Estimated by a model fitted to DFT

A nearest-neighbor pair of substitutional Ga on the N sublattice and F on the O site in orthorhombic Si2N2O was studied in surrogate HSE06, where its pair binding energy for a Fermi level at the valence band's top equals -0.86 eV.
Within ML-HSE06, gallium substituting for oxygen paired with substitutional potassium on the zinc sublattice in zincite (ZnO) is found to have a binding energy (positive if they attract) (Fermi level at the conduction band's bottom) of -0.36 eV.
Within ML-estimated HSE06, a complex of one O atom in an interstitial position and a single Zr atom replacing Si at nearest-neighbour separation in beta-Si3N4 in P63/m is found to have a charge-neutral pair binding energy of 0.95 eV.
Within estimated HSE06, Ca on Zr's site next to Cd on Zr's site in m-ZrO2 is found to have a binding energy (positive if they attract) (Ca_Zr(0) + Cd_Zr(+1) → Ca_Zr–Cd_Zr(+1)) of 0.88 eV.
Na occupying one Zn site in the first coordination shell of one N atom in place of a host Se atom in zinc-blende ZnSe in F-43m was studied in surrogate HSE06, where its binding energy (positive if they attract) (Fermi level at the valence band's top) equals 0.2 eV.
Within estimated HSE06, Te on Ge's site next to interstitial Li in germanium is found to have an energy lowering upon pairing, Te_Ge(+2) + Li_i(+1) + 2 e⁻ → Te_Ge–Li_i(+1) of 0.06 eV.
Within ML-estimated HSE06, the As_Ti-N_O pair in rutile TiO2 in P42/mnm is found to have a binding energy of the neutral pair of 2.03 eV.
Within ML-predicted HSE06, the Si_Hf-Zn_Hf pair in HfSiO4 in I41/amd is found to have an energy released by the reaction Si_Hf(-2) + Zn_Hf(-2) → Si_Hf–Zn_Hf(-4) of -0.83 eV.
The As_Hf-N_i pair in HfO2 in Pca21 was studied in ML-predicted HSE06, where its binding energy in the neutral charge state equals 2.19 eV.
Within estimated HSE06, one Sn atom in place of a host C atom as a nearest neighbour of one Bi atom in place of a host C atom in 4H-SiC is found to have a binding energy for all-neutral constituents of -0.04 eV.
One La atom in place of a host Cu atom as a nearest neighbour of Lu occupying one Cu site in cuprite Cu2O was studied in ML-predicted HSE06, where its complex binding energy, La_Cu(+1) + Lu_Cu(+1) → La_Cu–Lu_Cu(+2) equals 0.2 eV.
Ba on the Ga sublattice directly beside B on the Ga sublattice in wurtzite GaN was studied in ML-estimated HSE06, where its complex binding energy, B_Ga(0) + Ba_Ga(0) → B_Ga–Ba_Ga(0) equals 1.18 eV.
A nearest-neighbor pair of a hydrogen interstitial and a lithium atom occupying a hafnium site in Hf0.5Zr0.5O2 in hafnia's polar orthorhombic form, with Hf and Zr in alternate (001) planes was studied in surrogate HSE06, where its binding energy (positive if they attract) (Li_Hf(-3) + H_i(+1) → Li_Hf–H_i(-2)) equals 1.37 eV.
Nitrogen substituting for tellurium beside bromine in place of one tellurium atom in sphalerite ZnTe was studied in estimated HSE06, where its neutral complex dissociation energy equals 2.64 eV.
Si on the Ge sublattice next to the Mg-on-Ge substitution in alpha-quartz GeO2 in P3121 was studied in ML-HSE06, where its binding energy of the +1 complex equals 0.58 eV.
Within ML-estimated HSE06, a Nb atom occupying a Mg site next to interstitial Co in MgO in Fm-3m is found to have an energy gain upon Nb_Mg(0) + Co_i(0) → Nb_Mg–Co_i(0) of 0.91 eV.
Within ML-estimated HSE, vanadium at an interstitial site adjacent to oxygen at an interstitial site in diamond cubic silicon is found to have an association energy ((O_i-vanadium_i) (q = +2) formed from O_i (q = 0) + vanadium_i (q = +2), positive means attraction) of 0.58 eV.
A missing Ga atom beside a Ba atom occupying a Ga site in ZB GaAs was studied in estimated HSE06, where its equilibrium binding energy at mid-gap equals 0.87 eV.
As on W's site next to interstitial O in 2H-WS2 in P63/mmc was studied in ML-HSE06, where its binding energy of the pair in charge state -1 equals 0.2 eV.
The nearest-neighbour pair of Ge on the Si sublattice and Li substituting for Si in α-quartz SiO2 was studied in ML-estimated HSE06, where its binding energy (positive if they attract) (Fermi level at the conduction band's bottom) equals -0.39 eV.
A nearest-neighbor pair of Li on the Al site and K on the Al site in α-Al2O3 in R-3c was studied in ML-predicted HSE06, where its energy gain upon K_Al(0) + Li_Al(+1) → K_Al–Li_Al(+1) equals 2.64 eV.
Within ML-estimated HSE06, a nearest-neighbor pair of substitutional Zn on the La sublattice and substitutional Cl on the O sublattice in rhombohedral perovskite LaAlO3 is found to have a reaction energy gain for Cl_O(+1) + Zn_La(+1) → Cl_O–Zn_La(+2) of 0.96 eV.
The 1NN complex of a single Sc atom replacing Ti with Cl on the O sublattice in tetragonal SrTiO3 was studied in estimated HSE06, where its binding energy for Cl_O(+1) + Sc_Ti(-1) → Cl_O–Sc_Ti(0) equals -0.09 eV.
The first-neighbour pair formed by the Ni-on-In substitution and the Si_In substitutional defect in bixbyite In2O3 was studied in ML-estimated HSE06, where its binding energy (positive if they attract) (Ni_In(-1) + Si_In(+1) → Ni_In–Si_In(0)) equals 0.55 eV.
Within estimated HSE06, a boron atom occupying a gallium site beside a B_Ga substitution in β-Ga2O3 is found to have a complex binding energy, B_Ga(0) + B_Ga(+1) → B_Ga–B_Ga(+1) of 0.41 eV.
A complex of interstitial O and Na substituting for B at nearest-neighbour separation in c-BAs was studied in ML-estimated HSE06, where its equilibrium binding energy at the conduction band's bottom equals 0.48 eV.
Within ML-predicted HSE06, the nearest-neighbour configuration of substitutional Na on the Ga site and the V_Zn defect in InGaZnO4 in P2/m (an ordered alloy) is found to have a binding energy (positive if they attract) (Na_Ga(-1) + v_Zn(+1) → Na_Ga–v_Zn(0)) of 1.75 eV.
The Se_S-Sr_Mo pair in bulk 2H-MoS2 was studied in estimated HSE06, where its complex binding energy with E_F at the valence band's top equals 0.19 eV.
Nb on the Sn sublattice adjacent to an extra Mn atom between lattice sites in rutile SnO2 in P42/mnm was studied in ML-predicted HSE06, where its binding energy for E_F pinned at mid-gap equals -0.57 eV.
A complex of iron replacing a boron atom and substitutional iron on the boron sublattice in hexagonal BN was studied in ML-predicted HSE06, where its binding energy in the neutral charge state equals 0.69 eV.
Within ML-estimated HSE06, Bi at a Ge site next to the Si vacancy in SiGe, ordered as zinc blende (the real alloy is random) is found to have a stabilization energy of the pair in Bi_Ge(+1) + v_Si(-3) → Bi_Ge–v_Si(-2) of 1.85 eV.
The nearest-neighbour pair of N substituting for O and Cu at an interstitial site in hexagonal La2O3 was studied in ML-estimated HSE06, where its defect-pair binding energy for N_O(+2) + Cu_i(+2) → N_O–Cu_i(+4) equals -0.17 eV.